orthorhombic Lu2AgGe2Si [Fmmm] by ML-r2SCAN -> reflectance (450 nm) 50.9 %
P63/mcm Ti5Si3(10-10) on I-42m Cu2CdGeTe4(110) by ML-r2SCAN+rVV10 -> interface dipole -1.21 eV
orthorhombic copper hafnium oxide (CuHf2O5) [Pnma] by ML-r2SCAN shifted to the HSE06 gap -> onset of direct absorption at 1 per μm 3.59 eV
TaTi2B6 [P6/mmm] by ML-r2SCAN -> interband ε2 (2 eV) 17.4
orthorhombic YbBi3 intermetallic [Imm2] by ML-r2SCAN+rVV10 -> interband ε2 (1.25 eV) 42.3
Ca7Zn7GeO16 [P2/c], at 300 K by ML-r2SCAN -> frequency below which heat is carried (90%) 217 cm-1
monoclinic barium gadolinium zirconium fluoride (Ba6Gd2Zr5F38) [C2/c] by ML-HSE06 -> estimated band gap with spin-orbit coupling 8.19 eV
orthorhombic rubidium magnesium oxide (Rb2MgO2) [Pbcn] by ML-r2SCAN -> refractive index 1.71
monoclinic Ba5SrH16C32O12 [C2/m], at T = 300 K by ML-r2SCAN -> lattice thermal diffusivity 1.00 mm²/s
Li2PbSnBi5Sb [R3m] by ML-r2SCAN+rVV10 -> cohesive energy 2.68 eV/atom
FeNi7Pd2 [P2/m] by ML-r2SCAN -> least unscreened plasma energy over polarisations 5.25 eV
tetragonal strontium lead chloride (SrPbCl4) [P4/mmm] by ML-r2SCAN shifted to the HSE06 gap + SOC -> refractive index at 589 nm (across c) 1.97